Sr₅CaTe₆ (C2/m) was studied in ML-r2SCAN+rVV10, where its static εr equals 10.6.
Within ML-r²SCAN, KLaMnO₃ (C2/m) is found to have a static εr of 17.4.
Within ML-r2SCAN and r2SCAN+rVV10, MgAlBO₄ (P2₁) is found to have a static εr of 6.6.
MnCuP4O12 (C2) was studied in ML-r2SCAN+U and HSE06, where its static εr equals 6.9.